Formula & Space group & Functional & Elastic tensor component C66 [GPa] \\
\hline
RhV2Pt & Ama2, #40 & ML-r²SCAN & 99.4 \\
Ag2CdSiSe4 & P-1, #2 & ML-r²SCAN & 16.1 \\
Y2Ga3NiRu4 & P21/m, #11 & ML-r²SCAN & 47.9 \\
Ta5Ti3V2Si10As10 & P21, #4 & ML-r²SCAN & 133.5 \\
SrSc4Ga5 & P4/mmm, #123 & ML-r²SCAN & 66.2 \\
Mg2Rh5AlC2 & I4/mcm & ML-r²SCAN & 88.0 \\
AgLi2PSe4 & I-42m, #121 & ML-r²SCAN & 18.2 \\
MgPt3Al2 & P4/mmm, #123 & ML-r²SCAN & 82.7 \\
TiTaSn2Cr2 & P4mm, #99 & ML-r²SCAN & 75.6 \\
Ba6AuN3 & P21/m, #11 & ML-r²SCAN & 9.1 \\
Sr2LaSnO & P4/mmm, #123 & ML-r²SCAN & 39.5 \\
La2B2In3 & C2/m, #12 & ML-r²SCAN & 38.2 \\
Sr2BaPd9 & P4/mmm & ML-r²SCAN & 40.1 \\
Rh2AlPd & Cmcm & ML-r²SCAN & 79.5 \\
BaSr3Cu2As2P2 & Pm & ML-r²SCAN+rVV10 & 30.9 \\
AgAl5Te8 & P-42m, #111 & ML-r²SCAN+rVV10 & 31.1 \\
CaPd5S & P4/mmm, #123 & ML-r²SCAN & 62.1 \\
NiBe12 & I4/mmm, #139 & ML-r²SCAN & 94.3 \\
Ca2NiRhN2 & P42/mnm, #136 & ML-r²SCAN & 48.8 \\
Nb4NiCo & I422, #97 & ML-r²SCAN & 58.3 \\
Te3Ga3Si & Imm2, #44 & ML-r²SCAN & 16.7 \\
Zr4Nb2C3P3 & C2/c, #15 & ML-r²SCAN & 141.3 \\
Sr2MgZrS5 & Cmc21, #36 & ML-r²SCAN & 34.7 \\
Sr4YGe5 & I4/m, #87 & ML-r²SCAN+rVV10 & 32.0 \\
Mg4Pt2Al3 & C2/m, #12 & ML-r²SCAN & 54.1 \\
AgGe2S4 & C2/m, #12 & ML-r²SCAN & 21.4 \\
CuNiAlO4 & C2/c, #15 & ML-r²SCAN+U & 66.6 \\
CaCo2SiP & I4mm, #107 & ML-r²SCAN & 104.4 \\
HoRuBSb & P4/nmm, #129 & ML-r²SCAN & 89.9 \\
K5HfCoH12 & Cm & ML-r²SCAN & 14.0 \\
Rb4NaCu9S7 & P21, #4 & ML-r²SCAN & 10.2 \\
Zr2ZnSi2 & C2/m, #12 & ML-r²SCAN & 98.2 \\